These calculated values have been blurred a little, so none is exact

hafnium oxide [No. 29], W substitutional on Hf by approximate hybrid DFT (HSE06) (remark: some electrons of W_Hf(-4) may be the host's own; some electrons of W_Hf(-6) may be the host's own; W_Hf(-6) may not be converged; the host may rearrange around W_Hf(-6)) → transition level (-6/-4) above Ev 5.47 eV